# A fitted model's guesses (not calculations)

ML-r2SCAN+rVV10 run on CdCl4Mg(110) surface [No. 60] finished: ionization potential = 7.95 eV
ML-r²SCAN run on Ca25Ga2O28(10-14) surface [No. 166] finished: ionization potential = 4.07 eV
ML-r2SCAN+rVV10 run on As2Mg3N6Zn(001) surface [No. 4] finished: ionization potential = 5.19 eV
ML-r²SCAN run on HfNa2O7Si2(1-21) surface [No. 2] finished: ionization potential = 6.05 eV
ML-r²SCAN run on Na3AlS3 [P21/c], (10-2) surface finished: ionization potential = 4.68 eV
ML-r2SCAN+U+rVV10 run on O3Rb2Ti(01-1) surface [No. 2] finished: ionization potential = 4.23 eV
ML-r2SCAN+rVV10 run on Hg3S5Se5Sr4Zn3(100) surface [No. 5] finished: ionization potential = 5.51 eV
ML-r2SCAN+rVV10 run on BaCuTe3Y(011) surface [No. 63] finished: ionization potential = 4.90 eV
ML-r2SCAN+rVV10 run on As2BiCuSe6(0001) surface [No. 163] finished: ionization potential = 5.49 eV
ML-r2SCAN+U run on LaNbO4(010) surface [No. 13] finished: ionization potential = 7.23 eV
ML-r2SCAN+rVV10 run on Br6CaLi4(10-14) surface [No. 167] finished: ionization potential = 6.91 eV
ML-r2SCAN+rVV10 run on CaMgS2 [R-3m], (10-14) surface finished: ionization potential = 5.28 eV
ML-r²SCAN run on CuLiSe4Y2(10-1) surface [No. 10] finished: ionization potential = 4.87 eV
ML-r²SCAN run on BeCdS2(110) surface [No. 122] finished: ionization potential = 6.51 eV
ML-r2SCAN+U run on Ni2O4Si olivine(001) surface finished: ionization potential = 6.35 eV
ML-r2SCAN+rVV10 run on PbRb6Se4(10-10) surface [No. 186] finished: ionization potential = 2.67 eV
ML-r2SCAN+rVV10 run on HRb2SbZn(10-1) surface [No. 11] finished: ionization potential = 3.27 eV
ML-r2SCAN+rVV10 run on LaN2OTa(130) surface [No. 24] finished: ionization potential = 4.59 eV
ML-r2SCAN+D4 run on AuCl4K(100) surface [No. 15] finished: ionization potential = 7.26 eV
ML-r2SCAN+U+rVV10 run on Ca5Nb2O10(001) surface [No. 2] finished: ionization potential = 4.82 eV
ML-r2SCAN+rVV10 run on O4Rb2Te(101) surface [No. 62] finished: ionization potential = 5.71 eV
ML-r2SCAN+rVV10 run on CdS4Zn3(102) surface [No. 121] finished: ionization potential = 6.32 eV
ML-r2SCAN+rVV10 run on Ba3KPbSb(010) surface [No. 26] finished: ionization potential = 2.05 eV
ML-r2SCAN+rVV10 run on P2S3(11-20) surface [No. 185] finished: ionization potential = 5.98 eV